Estimated by a model fitted to DFT

At the surrogate r²SCAN+rVV10 level, cubic AgCl (100) with a matlockite-type CaHBr (001) overlayer shows a work of separation W_sep of 0.46 J m-2. At the surrogate r²SCAN+rVV10 level, layered hexagonal MgMoN2 (0001) with a chalcopyrite AgAlTe2 (101) overlayer shows a work of separation W_sep of 1.29 J m-2. According to surrogate r²SCAN+rVV10, half-Heusler ZrCoBi (100) with a cubic TiC (100) overlayer (remark: this method failed a lab check: work of separation) has a work of separation W_sep of 2.04 J m-2. According to surrogate r²SCAN+rVV10, the YTaO4 (010)/RuAl (110) interface (remark: this method failed a lab check: a work of adhesion's change between two substrates) has a work of separation W_sep of 1.15 J m-2. At the surrogate r²SCAN+rVV10 level, hexagonal Zr (0001) with an orthorhombic Ir3Si4 (100) overlayer shows a work of separation W_sep of 4.24 J m-2. According to surrogate r²SCAN+rVV10, trigonal ZrSe2 (0001) with a monoclinic Ta2O5 (100) overlayer has a work of separation W_sep of 0.28 J m-2. According to surrogate r²SCAN+rVV10, rock-salt NbN (100) with a NaCl-type InTe (111) overlayer has a work of separation W_sep of 1.03 J m-2. According to surrogate r²SCAN+rVV10, P4/mmm NbIr(101) on Fm-3m NdTe(100) has a work of separation W_sep of 2.25 J m-2. According to surrogate r²SCAN+rVV10, chalcopyrite CaGeN2 (001) with a hexagonal NiSb (10-10) overlayer (remark: this method failed a lab check: work of separation) has a work of separation W_sep of 1.05 J m-2. According to surrogate r²SCAN+rVV10, Fm-3m CaS(100) on R-3m Al4C3(0001) has a work of separation W_sep of 0.58 J m-2. At the surrogate r²SCAN+rVV10 level, cubic CuBr (110) with a monoclinic Pt3Si (10-1) overlayer (remark: this method failed a lab check: work of separation) shows a work of separation W_sep of 1.06 J m-2. According to surrogate r²SCAN+rVV10, orthorhombic TiSi (210) with a MgCu2-type ScNi2 (100) overlayer has a work of separation W_sep of 3.44 J m-2. According to surrogate r²SCAN+rVV10, cubic Mg2Si (110) with an A15 Nb3Au (110) overlayer (remark: this method failed a lab check: work of separation) has a work of separation W_sep of 3.02 J m-2. According to surrogate r²SCAN+rVV10, I4/mmm TiH2(101) on P63/mmc Ru(10-10) has a work of separation W_sep of 4.26 J m-2. According to surrogate r²SCAN+rVV10, tetragonal Mo3B2 (100) with a rhombohedral Zr3O (11-23) overlayer has a work of separation W_sep of 4.6 J m-2. At the surrogate r²SCAN+rVV10 level, face-centered cubic Ac (111) with a tetragonal TiAl (110) overlayer shows a work of separation W_sep of 1.96 J m-2. At the surrogate r²SCAN+rVV10 level, tetragonal TaO2 (101) with an orthorhombic IrGe (011) overlayer shows a work of separation W_sep of 2.01 J m-2. At the surrogate r²SCAN+rVV10 level, orthorhombic Y3TaO7 (010) with a CsCl-type YAg (100) overlayer (remark: this method failed a lab check: work of separation) shows a work of separation W_sep of 1.57 J m-2. At the surrogate r²SCAN+rVV10 level, P-6m2 MoP(10-10) on C2/m Ta2Te3(20-1) shows a work of separation W_sep of 0.46 J m-2. At the surrogate r²SCAN+rVV10 level, hexagonal TaSi2 (0001) with a cubic YP (100) overlayer shows a work of separation W_sep of 2.26 J m-2. According to surrogate r²SCAN+rVV10, full-Heusler Co2FeAl (110) with a tetragonal TiAl3 (001) overlayer has a work of separation W_sep of 3.85 J m-2. According to surrogate r²SCAN+rVV10, D03 LaMg3 (110) with a monoclinic TaSb2 (20-1) overlayer has a work of separation W_sep of 1.9 J m-2. According to surrogate r²SCAN+rVV10, the diamond-structured C (111)/Hf (0001) interface (remark: this method failed its lab check) has a work of separation W_sep of 3.1 J m-2. According to surrogate r²SCAN+rVV10, the TiAl-ended Ti3AlC (111)/Y (0001) interface (remark: this method has passed no lab check, and failed one on pairs that react) has a work of separation W_sep of 2.82 J m-2.